Properties predicted by machine learning for possibly hypothetical materials (not first-principles results).

| Formula | Symmetry | Method | Ranganathan–Ostoja-Starzewski anisotropy index |
|---|---|---|---|
| orthorhombic Ni2Zn2Al | No. 74 | ML-r2SCAN | 0.93 |
| tetragonal LaMnTa5 | No. 84 | ML-r2SCAN | 0.50 |
| LiSr2Ga7 | C222 | ML-r2SCAN | 0.267 |
| TiAg3 | Pmmn | ML-r2SCAN | 0.63 |
| monoclinic Sr6Po3WAu5N7 | No. 4 | ML-r²SCAN+rVV10 | 1.27 |
| orthorhombic Ca6Ta7Ga2C | No. 25 | ML-r2SCAN | 1.19 |
| tetragonal MgAuGa5 | No. 123 | ML-r2SCAN | 6.0 |
| tetragonal Mg2Ir5SnB2 | No. 139 | ML-r2SCAN | 0.33 |
| triclinic C14H12N2O4SZn | No. 2 | ML-r²SCAN+rVV10 | 5.3 |
| AuIr6Pt | P4/mmm | ML-r2SCAN | 0.32 |
| cubic PSb | No. 198 | ML-r2SCAN | 1.92 |
| cubic Li2NiCuH6 | No. 225 | ML-r2SCAN | 0.165 |